Approximate values from a learned model for real and hypothetical materials (not simulated directly):

## ZnFeSn2O6 [P1]
ML-PBEsol+U results
total (electronic + ionic) dielectric constant: 14.5

## rhombohedral IrCo3Sb4S4 [R3, No. 146]
ML-DFT-r2SCAN results
total (electronic + ionic) dielectric constant: 26.5

## monoclinic Ni2VTaMg2O9 [C2, No. 5]
ML-DFT-HSE06 results
total (electronic + ionic) dielectric constant: 16.1

## tetragonal silver praseodymium fluoride (AgPrF4) [I41/amd, No. 141]
ML-DFT-r2SCAN results
total (electronic + ionic) dielectric constant: 9.1

## trigonal calcium lutetium zinc oxide (CaLu4ZnO8) [P3m1, No. 156]
ML-r2SCANh results
total (electronic + ionic) dielectric constant: 13.5

## monoclinic tungsten hafnium oxide (WHf3O8) [Pc, No. 7]
ML-r2SCAN+U and HSE06 results
total (electronic + ionic) dielectric constant: 20.4

## trigonal silver neodymium yttrium oxide (Ag2NdYO4) [P-3m1, No. 164]
ML-DFT-r2SCAN results
total (electronic + ionic) dielectric constant: 11.0

## AgYO2 [P63/mmc]
ML-DFT-r2SCAN results
total (electronic + ionic) dielectric constant: 10.2